formula & space group & system & functional & remark & result \\
\hline
tin selenide SnSe7 & I4/mmm, #139 & - & ML-HSE & - & estimated band gap 0.00 eV \\
BaC2 & Cmmm & Ba migration by the interstitial mechanism, path: the easiest & ML-r2SCAN on a learned potential's paths & - & migration barrier 0.58 eV \\
Ga5RaSiS10 & P1, #1 & - & ML-r2SCAN+rVV10 & - & mean electron mass 0.98 electron masses \\
R-3m CsICl2(01-12) on P31c Si3N4(10-10) & - & - & ML-r2SCAN+rVV10 with HSE06 band edges & - & valence offset (film less substrate) 0.26 eV \\
LiInCl4O12 & P-1, #2 & - & ML-r2SCAN+rVV10 & - & mean electron mass 2.74 electron masses \\
HfAl8C7 & R-3m & - & ML-r²SCAN & - & mean linear thermal expansion at 300 K 5.8 ppm/K \\
Pt2Si–Ge(111) interface & - & - & ML-r2SCAN with HSE06 band edges & this method failed a lab check & electron barrier 0.70 eV \\
a-SiO2/(B,Gd)Ox/a-HfO2 (B:Gd = 75:25 in the interlayer) & - & - & ML-r²SCAN & a learned potential made the glass; this method failed a lab check; the HfO2 is largely crystalline & threshold shift -0.263 V \\
La2Si3 & Cmcm & (001) surface & ML-r²SCAN & - & work function 3.18 eV \\
a-In14Si26Te60 & - & - & ML-r2SCAN+rVV10 & a learned potential made the glass & Young's modulus 20.8 GPa \\
Os(0001)/CoSi2(111) (fluorite type) interface & - & - & ML-r2SCAN+rVV10 & this method failed a lab check & work of separation 4.35 J/m² \\
potassium silver titanium selenide KAg3TiSe4 & P-43m, #215 & - & ML-HSE & - & electronic permittivity 4.95 \\
Pt3Tl2Sb2O12 & C2, #5 & - & ML-r2SCAN+rVV10 & - & mean electron mass 1.50 electron masses \\
film of triclinic Te3SeO8(001) on rhombohedral CaPdF6(11-20) & - & - & ML-r2SCAN+rVV10 with HSE06 band edges & - & valence offset (film less substrate) 2.63 eV \\
Cs4HBr2F & P2/m, #10 & (001) slab & ML-r2SCAN+rVV10 & - & ionization potential 4.18 eV \\
Sc-Mn-Sn compound Sc2MnSn & Fm-3m, #225 & Sc/Mn site exchange, charge: 0 & ML-r²SCAN & - & energy to exchange two nearby atoms 0.59 eV \\
a-(ZrO2)0.817(Al2O3)0.183 & - & - & ML-r2SCAN with HSE06's shift & a learned potential made the glass; this method failed a lab check & estimated Tauc gap 5.24 eV \\
Ni(111) on C-ended W2C(110) (ζ-Fe2N structure) & - & - & ML-r2SCAN+rVV10 & this method failed a lab check & work of separation 3.71 J/m² \\
cesium erbium sulfide CsErS2 & R-3m, #166 & (11-20) slab & ML-r²SCAN & 4f levels left out & ionization potential 4.46 eV \\
junction between GaAsP (P content 43.75%) and GaAsP (P content 31.25%), coherently strained to (001)-oriented AlAs & - & - & ML-HSE06 + SOC & this method failed a lab check & electron barrier from the first layer into the second -0.08 eV \\
LaAg2PuO2Te2 & P4mm & - & ML-r²SCAN & - & hole mass 2.86 m_e \\
iron carbide FeC2 & Pnnm, #58 & (100) slab & ML-r²SCAN & - & surface energy 2.34 J/m² \\
tantalum gallium carbide Ta4GaC3 & P63/mmc, #194 & - & ML-r²SCAN & - & bulk modulus 258 GPa \\
Ag3Sn–O-terminated diamond(100) interface & - & - & ML-r2SCAN with HSE06 band edges & this method failed a lab check & electron barrier 2.96 eV \\